{"formula": "cubic C(100)/NaLuS2(10-14) heterojunction", "xc": "ML-r2SCAN+rVV10 with HSE06 band edges", "valence band offset (C relative to NaLuS2) [eV]": 0.79}